Surrogate-model predictions for materials that may not exist (not first-principles results):

Pr2O2Te (101) covered by Ba2SnO4 (001), fit 2 was studied in ML-r2SCAN+rVV10 (remark: this method failed a lab check), where its work of separation per unit area equals 1.0 J/m^2.